Formula; Space group; Method; Predicted energy band gap [eV]
SiGePdAu; P-3m1; ML-DFT (r2SCAN); 0.00
MnSc2TiO6; R3; ML-r2SCANh; 3.25